Surrogate-model predictions

surrogate r2SCAN predicts that the +2 state of Ge on interstitial sites in AlN in P63mc (wurtzite) has a migration energy of 1.06 eV.

ML-estimated HSE06 gives Y at a B site next to a B vacancy in c-BN a binding energy evaluated at the conduction band's bottom of 1.58 eV.

ML-estimated HSE06 predicts that a single Se atom replacing O as a nearest neighbour of interstitial O in monoclinic ZrO2 in P21/c (remark: shallow levels aren't counted) has a ε(+2/0) − E_V of 1.98 eV.

ML-predicted HSE06 predicts that a single Sc atom replacing Ga adjacent to a vacancy left by a missing Ga atom in CuAu-I ordered InGaAs2 in P-4m2 (an ordered alloy) (remark: shallow levels aren't counted) has a transition level above valence band (-2/-3) of 0.61 eV.